Q: What does ML-r2SCAN give for Hf₂Zr₈Ti₆C₅N₈ (No. 166)?
A: The bulk modulus is 230 GPa.

Q: What does ML-r2SCAN give for MgTaO₃ (No. 60)?
A: The mean electron effective mass is 2.68 electron masses.

Q: What does ML-r²SCAN with HSE06's shift give for a-Zr₀.₅₁Y₀.₄₉Ox (remark: a learned potential made the glass; this method failed a lab check)?
A: The estimated Tauc gap is 5.23 eV.

Q: What does ML-r2SCAN give for a neutral carbon monovacancy (V_C) in HfW₅C₆ (No. 12) (carbon chemical potential at its upper limit)?
A: The formation energy is 0.24 eV.

Q: What does ML-r²SCAN+rVV10 with HSE06 band edges give for monolayer BiOCl on Pt3Sn(111) (remark: this method failed a lab check)?
A: The electron barrier is 0.28 eV.

Q: What does ML-r2SCAN give for the MoNi₃/Ga₂AsP(110) interface?
A: The interface energy is 0.79 J/m².

Q: What does ML-r2SCAN give for ZrRh₃O₂ (No. 123)?
A: The formation energy is -1.30 eV per atom.

Q: What does ML-r²SCAN+rVV10 give for bilayer PdSeO3 (remark: this method failed a lab check)?
A: The work of separation is 0.408 J/m².

Task: estimate the ML-r2SCAN result for MgCr₉Te₁₀ (No. 164).
Answer: formation energy -0.44 eV per atom

Task: estimate the ML model of the study of a defect (r²SCAN+rVV10, against HSE06's band edges) result for nitrogen replacing sulfur (N_S) in Zn₂₆GeS₂₇ (No. 216) (remark: further charges may be stable).
Answer: defect's formation energy in mid-gap, under the growth that favours it 1.59 eV

Q: What does ML-r²SCAN with HSE06 band edges give for the MgEr/diamond(001) interface (remark: this method failed a lab check; 4f levels left out)?
A: The electron barrier is 4.41 eV.

Task: estimate the ML-r2SCAN result for TlFeV₂O₈ (No. 12).
Answer: hole mass 2.40 m_e